A fitted model's guesses for materials that may not exist

Q: What does ML-r2SCAN give for PdCaLa$_{2}$O$_{6}$ (P2$_{1}$/c, no. 14)?
A: The total infrared intensity is 8387 km/mol.

Q: What does ML-r2SCAN give for LiBrO$_{3}$ (Pnma, no. 62)?
A: The total infrared intensity is 2179 km/mol.

Q: What does ML-r2SCAN give for Gd$_{2}$HoO$_{4}$F (P4/mmm, no. 123)?
A: The total infrared intensity is 5673 km/mol.

Task: estimate the ML-r2SCAN+rVV10 and r2SCAN result for Li$_{8}$P$_{2}$Se (Immm, no. 71).
Answer: total infrared intensity 4530 km/mol